Estimates, from a fitted model

Columns: ML-estimated band gap [electronvolts]; ML-estimated ΔH_f [eV/atom]; ML-estimated thermal expansion coefficient [10⁻⁶/K]
H3K2O2Ta: 3.90, -1.24, 22
Ge1.8Sn0.2Sb2Se5: 0.96, -0.31, 16
Sr0.05Ba0.95Ti2O5: 3.40, -3.39, 11
Sr0.9Mg0.1O [P63mc]: 5.45, -3.06, 13
Na2TaAgS4: 2.77, -1.03, 21
LaCoTeO: 0.81, -1.94, 14
Sc25Sb0.75Bi0.25O39: 5.02, -3.82, 8
LuSe0.27S0.73ClO3: 5.10, -2.42, 13
Ni3AsFO4 [P213]: 3.66, -1.50, 11
Cu0.05Ga0.95I3O9: 3.21, -0.64, 22
Ca3Sb4.8O0.2: 0.73, -0.84, 17
WO1.24Se0.76: 1.33, -1.44, 6.3
La2NbNiO6: 2.55, -3.10, 10
AgHg2VO5: 2.31, -1.18, 13
Mn0.2Zn0.8S: 3.47, -1.03, 6.9
Bi2Se2.4O0.6: 0.44, -0.49, 17